The numbers that follow are not calculations or measurements: all are machine-learned estimates of what the specified method would give. Some random noise has been added.

The ML-estimated r2SCAN relaxed separation work (lower of the values for leaving the impurity on the film or on the substrate) for WO<sub>3</sub>(001) (monoclinic tungsten trioxide type) coated with Co(0001), with fluorine at 0.67 monolayer coverage at the boundary (remark: not checked against measurements) is 0.0 J/m2.
Method: ML-estimated HSE06; property: binding energy (positive if they attract) (between neutral defects); structure: B on Ga's site next to Si on As's site in CuAu-I ordered InGaAs2 (P-4m2, an ordered alloy); value: about 0.41 eV.
Modelling the TiN(001)/CaF<sub>2</sub>(110) (fluorite type) interface after the addition of sulfur at a dose of 9.6e14 cm^-2 (remark: not checked against measurements) with ML-estimated r2SCAN, one finds that the work of separation (relaxed, with the impurity staying on whichever surface gives the lower energy) is 0.12 J/m2.
Estimated pair binding energy (isolated defects minus complex) for neutral pair from neutral constituents for a Ta–Cr defect pair (Ta_Si–Cr_i) in diamond cubic Si (ML-estimated HSE06): about 1.51 eV.
